| crystal | functional | remark | work of separation [J/m²] |
|---|---|---|---|
| Pm-3m NdZn(100) on I4/mmm Ca4Sb2O(001) | ML-r²SCAN+rVV10 | this method failed a lab check | 1.1 |
| B2 PrHg(110) on cubic VH2(111) | ML-r²SCAN+rVV10 | this method failed a lab check | 1.8 |